A fitted model's guesses for materials that may not exist (not calculations)

crystal  symmetry  case  method  remark  result
Pd2NbAl  I4/mmm  (001) face  ML-r²SCAN  -  γ_surf 2.00 J m-2
Cs2H3  C2/m  (20-1) surface  ML-r²SCAN  -  γ_surf 0.13 J m-2
Zr4Cu3Ni3Ge2O24  Pc  -  ML-r²SCAN  -  bulk modulus K 162 GPa
BaZn3  Pm-3m  (111) face  ML-r²SCAN  -  electron work function 2.66 eV
ErSi/diamond(111) contact  -  -  ML-r²SCAN with HSE06 band edges  this method failed a lab check; 4f levels left out  electron barrier height 4.12 eV
monolayer HfS2 on IrO2(110)  -  -  ML-r²SCAN+rVV10 with HSE06 band edges  this method failed a lab check  electron barrier height 0.98 eV
Sr2GaTaO6  P21/c  (010) face  ML-RPBE  -  CO adsorption energy using the revised PBE functional of Hammer, Hansen and Nørskov -0.48 eV
film of NbB2(10-11) on SrZrN2(10-14)  -  -  ML-r²SCAN+rVV10 with HSE06 band edges  this method failed a lab check  electron barrier height -0.13 eV
film of NdTe(100) on AlSb(100), fit 2  -  -  ML-r²SCAN+rVV10 with HSE06 band edges  this method failed a lab check; 4f levels left out  electron barrier height 0.82 eV
ZrO2(001) (baddeleyite type) with a Cu(001) overlayer  -  -  ML-r²SCAN+rVV10 with HSE06 band edges  -  electron barrier height 1.20 eV
Na2BeVAgTe5  P212121  -  ML-r²SCAN+rVV10  -  κL (avg., isotopically pure, 300 K, r2SCAN-BTE) 0.42 W/m-K
KAcSnS4  P21/m  -  ML-r²SCAN+rVV10  -  hole effective mass mp* 0.91 m_0